According to an ML model of the study of adsorption in HSE06+D4 (starting from r2SCAN's structures), the (0001) facet of rhombohedral Cu$_3$Zr$_3$S$_8$ (copper zirconium sulfide) (space group No. 166) has a nitrogen adsorption energy E$_{ads}$ at the HSE06-D4 level of 1.66 eV.

According to ML-RPBE, the (10$\bar{1}$2) facet of hexagonal TcTe$_3$ (technetium telluride) (space group No. 193) has an energy of adsorption of OH (GGA-RPBE) of 0.63 eV.

According to an ML model of the study of adsorption in HSE06 (starting from r2SCAN+rVV10's structures), the (131) facet of orthorhombic Ti$_5$Zr$_6$ intermetallic (space group No. 65) has an energy of hydrogen adsorption with the Heyd–Scuseria–Ernzerhof (HSE06) functional of -1.28 eV.

According to ML-r2SCAN, the (0001) facet of trigonal Tl$_6$Cr$_3$Cu$_2$Pt$_{17}$ intermetallic (space group No. 162) has a r2SCAN E$_{ad}$(CO) of -1.45 eV.

At the ML-RPBE level, the (20-21) surface of Cr2Ir2N (space group P63/mmc) shows a RPBE adsorption energy of H of -0.63 eV.

At the ML model of the study of adsorption in HSE06 (starting from r2SCAN's structures) level, the (310) facet of monoclinic Ba$_8$IrAu$_2$ intermetallic (space group No. 12) shows an energy of fluorine adsorption with the Heyd–Scuseria–Ernzerhof (HSE06) functional of -2.84 eV.

According to ML-RPBE, the (010) facet of orthorhombic Cu$_5$Au$_4$Si (copper gold silicide) (space group No. 65) has a RPBE adsorption energy of H of 0.26 eV.

According to an ML model of the study of adsorption in HSE06+D4 (starting from r2SCAN's structures), the (10$\bar{1}$) facet of monoclinic TiZr$_2$C$_2$ (titanium zirconium carbide) (space group No. 15) has an energy of adsorption of OH from the D4-corrected HSE06 hybrid functional of -2.31 eV.

According to an ML model of the study of adsorption in HSE06 (starting from r2SCAN's structures), the tetragonal PBO$_4$(100) surface (space group No. 82) has an OH adsorption energy (HSE06) of 2.14 eV.

At the ML model of the study of adsorption in HSE06+D4 (starting from r2SCAN's structures) level, the (100) surface of LiIr2S4 (space group Fd-3m) shows an energy of adsorption of CO from the D4-corrected HSE06 hybrid functional of -1.75 eV.

At the ML-RPBE level, the (101) facet of orthorhombic Ti$_3$GaN (titanium gallium nitride) (space group No. 63) shows an energy of adsorption of OH (GGA-RPBE) of -2.04 eV.

According to ML-RPBE, the (0001) facet of trigonal Co$_2$Pt$_7$ intermetallic (space group No. 162) has an energy of adsorption of OOH (GGA-RPBE) of 4.36 eV.

According to an ML model of the study of adsorption in HSE06 (starting from r2SCAN's structures), the monoclinic Nd$_4$Y$_2$Hf$_2$Co$_2$N$_{11}$(010) surface (space group No. 12) has a CO adsorption energy (HSE06) of -1.80 eV.

According to ML-RPBE, the (010) facet of triclinic Ti$_4$SnSi$_7$ (titanium tin silicide) (space group No. 2) has an energy of adsorption of CO (GGA-RPBE) of -1.13 eV.

At the ML-RPBE level, the (112) facet of monoclinic CdCr$_2$Se$_4$ (cadmium chromium selenide) (space group No. 8) shows a RPBE adsorption energy of H of 0.25 eV.

At the ML model of the study of adsorption in HSE06+D4 (starting from r2SCAN+rVV10's structures) level, the (010) surface of CuSnTeO6 (space group C2/c) shows an oxygen adsorption energy E$_{ads}$ at the HSE06-D4 level of 3.39 eV.